Estimated by a model fitted to DFT

ML-predicted r²SCAN+rVV10 gives Al(111) grown on PdTe(0001) an interfacial work of separation of 2.62 J m⁻².
ML-predicted r²SCAN+rVV10 gives PrPt2(110) grown on CuInS2(110) (remark: this method failed a lab check: work of separation) an interfacial work of separation of 1.91 J m⁻².